Estimates, from a fitted model

For each compound: ML-estimated formation enthalpy [eV per atom]; ML-estimated bulk modulus K [GPa]; ML-estimated volume per atom [Å³]
Na2Se5 is -0.54, 17.8, 27
Rb3Na4Cd2I3Cl8 is -1.76, 16.7, 31
NaH2ClO is -1.46, 22.6, 13.7
Y2SO6 is -3.06, 127, 12.0
Tl3NaTe2 is -0.45, 21.0, 32
Pr2MnN3 is -1.37, 143, 14.4
ScAl2F is -1.58, 92, 15.9
Sn(SbF6)F is -2.43, 18.8, 15.5
LuTeCl is -1.91, 29.9, 31
Nd3InFeS7 is -1.74, 62, 22
lithium tetrahydrogallate (LiGaH4) is -0.14, 10.0, 12.0
K6Rb2Tl2SnF18 is -2.69, 29.0, 18.0
ErSi2 is -0.56, 97, 17.6
Fe0.32Sc1.68O3 is -3.52, 191, 11.3
Na0.04Li0.96I is -1.41, 19.8, 27
ordered K0.25Na0.75 is 0.01, 5.6, 48
Na2O5 (Pnma) is -0.77, 22.3, 13.6
copper diiodide (CuI2) is -0.23, 17.6, 32
Tl2PdO2 is -0.66, 49.8, 17.6
CdGa2Cu is -0.07, 77, 17.1
Zr0.78Y0.22O1.926 is -3.82, 170, 12.0
SrZrGe3O9 is -2.59, 103, 14.4
CuVO5.5H3.76Na0.24 is -1.45, 45.8, 9.8
dilithium nickel tetrafluoride (Li2NiF4) is -2.80, 68, 10.1
Cr2CoGeS6 is -0.72, 62, 17.9
Cs3Y4Ga3S6O24 is -2.35, 47.4, 15.7
Y2NiSn2 is -0.78, 81, 23
SnBr4O12 is -0.23, 24.0, 15.6
Sn0.9Si0.1S1.33 is -0.51, 23.2, 25
HgBiSe2Br is -0.43, 29.5, 28
Si3Te8 is -0.12, 16.9, 33
AsH4As3 (Pmna) is 0.14, 12.2, 16.2